Estimates for ideal, clean interfaces

We ran estimated r2SCAN+rVV10 on hexagonal AlB2 (10-11) grown on tetragonal Ti2N (110) and found that its interfacial work of separation is 3.69 J/m².